Surrogate-model predictions

a Pt2B (0001)/Bi4Ge3O12 (100) junction was studied in ML-predicted r²SCAN+rVV10 (remark: this method failed a lab check: work of separation), where its work of separation equals 1.15 J/m².
a Rh (100)/NiS (11-20) junction was studied in ML-predicted r²SCAN+rVV10, where its work of separation equals 3.02 J/m².
R-3m Cs2O(0001) on P4/mmm Ca3BN3(110) was studied in ML-predicted r²SCAN+rVV10, where its work of separation equals 0.25 J/m².
a TaN (10-11) [P-6m2]/In (001) junction was studied in ML-predicted r²SCAN+rVV10, where its work of separation equals 2.77 J/m².
Within ML-predicted r²SCAN+rVV10, an As2Te3 (001)/YTaO4 (001) junction is found to have a work of separation of 0.35 J/m².
Within ML-predicted r²SCAN+rVV10, a FeNi3 (111)/BaF2 (111) junction (remark: this method failed a lab check: work of separation) is found to have a work of separation of 0.62 J/m².
Within ML-predicted r²SCAN+rVV10, a NbP (001)/CuSe2 (101) junction is found to have a work of separation of 3.4 J/m².
a HoHg (111)/ZnTe (111)A junction was studied in ML-predicted r²SCAN+rVV10 (remark: this method failed a lab check: work of separation), where its work of separation equals 1.8 J/m².